Estimated by a model fitted to DFT

{"formula": "3C-SiC", "case": "V_C-Fe_i complex", "xc": "estimated HSE06", "binding energy associated with v_C(+2) + Fe_i(+1) → v_C–Fe_i(+3) [eV]": 0.38}
{"formula": "monoclinic HfO2", "case": "complex of a N atom occupying an O site and a N_i interstitial", "xc": "surrogate HSE06", "fixed-charge binding energy for N_O(-1) + N_i(+1) → N_O–N_i(0) [eV]": 1.54}
{"formula": "silicon", "case": "interstitial C next to interstitial Ni", "xc": "ML-HSE06", "binding energy (positive if they attract) (between neutral defects) [eV]": 0.88}
{"formula": "monoclinic ZrO2", "sg": "P21/c", "case": "Ti_Zr substitution beside an In_Zr substitution", "xc": "ML-predicted HSE06", "energy lowering upon pairing, In_Zr(+1) + Ti_Zr(0) → In_Zr–Ti_Zr(+1) [eV]": 0.29}
{"formula": "hexagonal GaN", "case": "Nb_Ga-Li_i pair", "xc": "ML-predicted HSE06", "neutral complex dissociation energy [eV]": 0.27}
{"formula": "alpha-quartz SiO2", "sg": "P3221", "case": "substitutional Li on the Si site immediately neighbouring Se on the O sublattice", "xc": "surrogate HSE06", "binding energy (positive if they attract) (Li_Si(+1) + Se_O(+1) → Li_Si–Se_O(+2)) [eV]": 6.97}